Estimated by a model fitted to DFT

Within ML-predicted r2SCAN+rVV10, Cu3NbS4 (110) (P-43m) on top of Rb2Se (110) (Fm-3m) is found to have a work of separation W_sep of 1.11 J/m². Within ML-predicted r2SCAN+rVV10, TiC (100) (Fm-3m) on top of Ac (111) (Fm-3m) is found to have a work of separation W_sep of 2.14 J/m². Within ML-predicted r2SCAN+rVV10, C (0001) (P63/mmc) on top of FeB (110) (Pnma) is found to have a work of separation W_sep of 0.06 J/m². Within ML-predicted r2SCAN+rVV10, Pt2Te3 (0001) (R-3m) on top of TiSi2 (010) (Cmcm) is found to have a work of separation W_sep of 1.55 J/m². P6/mmm ScB2(10-11) on P-3m1 Sb2Te(0001) was studied in ML-predicted r2SCAN+rVV10, where its work of separation W_sep equals 1.09 J/m². Co2Al9 (001) (P21/c) on top of TmTl (110) (Pm-3m) was studied in ML-predicted r2SCAN+rVV10, where its work of separation W_sep equals 2.25 J/m². RbLuS2 (10-11) (R-3m) on top of Li3PO4 (100) (Pnma) was studied in ML-predicted r2SCAN+rVV10, where its work of separation W_sep equals 0.33 J/m². MnIr (101) (P4/mmm) on top of LaCd (100) (Pm-3m) was studied in ML-predicted r2SCAN+rVV10, where its work of separation W_sep equals 2.95 J/m². PtSb (10-11) (P63/mmc) on top of Ir (100) (Fm-3m) was studied in ML-predicted r2SCAN+rVV10, where its work of separation W_sep equals 3.28 J/m². LuMg (111) (Pm-3m) on top of Zn (0001) (P63/mmc) was studied in ML-predicted r2SCAN+rVV10, where its work of separation W_sep equals 2.37 J/m². Pm-3m LuPd(110) on I4/mcm TiSb2(112) was studied in ML-predicted r2SCAN+rVV10, where its work of separation W_sep equals 2.16 J/m². Fm-3m Pt(111) on Immm LiC(011) was studied in ML-predicted r2SCAN+rVV10 (remark: this method failed a lab check: work of separation), where its work of separation W_sep equals 2.19 J/m². Within ML-predicted r2SCAN+rVV10, MoSe2 (0001) (P63/mmc) on top of KBr (100) (Fm-3m) is found to have a work of separation W_sep of 0.25 J/m². Pnnm CrB4(101) on P6/mmm ScB2(11-20) was studied in ML-predicted r2SCAN+rVV10, where its work of separation W_sep equals 4.2 J/m². Within ML-predicted r2SCAN+rVV10, R-3m Pt3Te4(0001) on Im-3m Na(100) is found to have a work of separation W_sep of 0.92 J/m². Within ML-predicted r2SCAN+rVV10, P63/mcm Zr5Al3C(10-10) on Pa-3 CuS2(100) is found to have a work of separation W_sep of 4.33 J/m². Si (110) (Fd-3m) on top of BaO (100) (Fm-3m) was studied in ML-predicted r2SCAN+rVV10, where its work of separation W_sep equals 1.1 J/m². LaNbO4 (010) (C2/c) on top of WS2 (0001) (P63/mmc) was studied in ML-predicted r2SCAN+rVV10, where its work of separation W_sep equals 0.35 J/m². Within ML-predicted r2SCAN+rVV10, Cmcm TiSi2(010) on Fdd2 Y3Ge5(011) is found to have a work of separation W_sep of 2.34 J/m². Ag2F (01-11) (P-3m1) on top of SrZnO2 (100) (Pnma) was studied in ML-predicted r2SCAN+rVV10 (remark: this method failed a lab check: work of separation), where its work of separation W_sep equals 0.85 J/m². Within ML-predicted r2SCAN+rVV10, Al (100) (Fm-3m) on top of Mo (111) (Im-3m) is found to have a work of separation W_sep of 4.26 J/m². Within ML-predicted r2SCAN+rVV10, NaYS2 (0001) (R-3m) on top of BeO (10-10) (P63mc) is found to have a work of separation W_sep of 0.39 J/m². Within ML-predicted r2SCAN+rVV10, W (100) (Im-3m) on top of GeTe (100) (Fm-3m) (remark: this method failed a lab check: work of separation) is found to have a work of separation W_sep of 3.5 J/m². Sc3InN (110) (Pm-3m) on top of LaMg2 (111) (Fd-3m) was studied in ML-predicted r2SCAN+rVV10, where its work of separation W_sep equals 1.55 J/m². HfN (100) (Fm-3m) on top of BaSnO3 (100) (Pm-3m) was studied in ML-predicted r2SCAN+rVV10 (remark: this method failed a lab check: work of separation), where its work of separation W_sep equals 2.92 J/m². TiIr3 (110) (Pm-3m) on top of NbPd3 (101) (I4/mmm) was studied in ML-predicted r2SCAN+rVV10, where its work of separation W_sep equals 5.69 J/m². Within ML-predicted r2SCAN+rVV10, ZnS (111)B (F-43m) on top of BaMg2As2 (0001) (P-3m1) is found to have a work of separation W_sep of 1.13 J/m². Within ML-predicted r2SCAN+rVV10, Nb5Se4 (100) (I4/m) on top of Bi (01-12) (R-3m) is found to have a work of separation W_sep of 0.57 J/m². Within ML-predicted r2SCAN+rVV10, Pnma NiGe(101) on P-3m1 HfTe2(0001) is found to have a work of separation W_sep of 0.9 J/m². P-3m1 PtSe2(0001) on P-6m2 MoC(10-11) was studied in ML-predicted r2SCAN+rVV10, where its work of separation W_sep equals 1.46 J/m². Within ML-predicted r2SCAN+rVV10, Ta2N (10-10) (P-31m) on top of BaMg2Sb2 (0001) (P-3m1) (remark: this method failed a lab check: work of separation) is found to have a work of separation W_sep of 1.97 J/m². Pm-3m HfIr3(100) on P-6m2 MoP(10-10) was studied in ML-predicted r2SCAN+rVV10, where its work of separation W_sep equals 4.92 J/m².